Surrogate-model predictions

formula, symmetry, system, functional, remark, result
wurtzite GaN, P63mc, vacancy of N next to interstitial Cu, ML-predicted DFT-HSE06, shallow levels aren't counted, (2+/+) double donor level above the valence band 2.26 eV
HfZrO4, Pc, "Re on Hf's site next to Ti on Zr's site, an ordered alloy", ML-DFT-HSE06, shallow levels aren't counted, (4+/3+) transition level above the valence band 0.13 eV
rutile GeO2, -, pair made of a Cr interstitial defect and Sn substituting for Ge, surrogate DFT-HSE06, shallow levels aren't counted, (+/0) donor level above the valence band 3.31 eV
beta-Ga2O3, C2/m, Ba on Ga's site next to interstitial Li, ML-estimated DFT-HSE06, shallow levels aren't counted, (+/0) donor level above the valence band 0.95 eV
sapphire (Al2O3), -, pair made of an Al-site vacancy and C substituting for O, ML-estimated DFT-HSE06, shallow levels aren't counted, (4−/5−) transition level above the valence band 5.64 eV
bixbyite In2O3, "Ia-3, no. 206", pair made of an O-site vacancy and Mo substituting for In, ML-predicted DFT-HSE06, shallow levels aren't counted, (5+/4+) transition level above the valence band 0.98 eV
Si-I, -, pair made of a Ni interstitial defect and a Co interstitial defect, ML-DFT-HSE06, shallow levels aren't counted, (+/0) donor level above the valence band 1.02 eV
monoclinic HfO2, -, pair made of Mo substituting for Hf and Ca substituting for Hf, estimated DFT-HSE06, shallow levels aren't counted, (2+/0) transition level above the valence band 0.73 eV
rutile TiO2, "P42/mnm, no. 136", pair made of Re substituting for Ti and Mg substituting for Ti, estimated DFT-HSE06, shallow levels aren't counted, (3+/+) transition level above the valence band 0.27 eV
4H-SiC, -, pair made of Au substituting for Si and As substituting for Si, ML-estimated DFT-HSE06, shallow levels aren't counted, (0/−) acceptor level above the valence band 1.51 eV
wurtzite AlN, -, pair made of Ge substituting for Al and As substituting for N, ML-DFT-HSE06, shallow levels aren't counted, (+/−) transition level above the valence band 4.53 eV
rutile SnO2, P42/mnm, Ba on Sn's site next to interstitial Fe, ML-estimated DFT-HSE06, shallow levels aren't counted, (3+/2+) triple donor level above the valence band 0.04 eV
alpha-quartz SiO2, -, pair made of Te substituting for O and As substituting for Si, ML-DFT-HSE06, shallow levels aren't counted, (2+/+) double donor level above the valence band 0.31 eV
sinoite (Si2N2O), -, pair made of a Ni interstitial defect and a H interstitial defect, ML-DFT-HSE06, shallow levels aren't counted, (2+/+) double donor level above the valence band 1.12 eV
zircon-type HfSiO4, -, pair made of a native O interstitial and Ta substituting for Hf, surrogate DFT-HSE06, shallow levels aren't counted, (3−/5−) transition level above the valence band 7.08 eV
zinc-blende SiGe, F-43m, "vacancy of Si next to interstitial K, an ordered alloy", ML-estimated DFT-HSE06, shallow levels aren't counted, (−/2−) double acceptor level above the valence band 0.71 eV
InGaZnO4, "P2/m, no. 10", "pair made of a Li interstitial defect and Ta substituting for Zn, compositionally ordered alloy", surrogate DFT-HSE06, shallow levels aren't counted, (4+/3+) transition level above the valence band 2.09 eV
C-type Y2O3, -, pair made of a C interstitial defect and Lu substituting for Y, ML-DFT-HSE06, shallow levels aren't counted, (4+/2+) transition level above the valence band 2.36 eV
BN, F-43m, W on B's site next to a vacancy of N, surrogate DFT-HSE06, shallow levels aren't counted, (−/2−) double acceptor level above the valence band 5.25 eV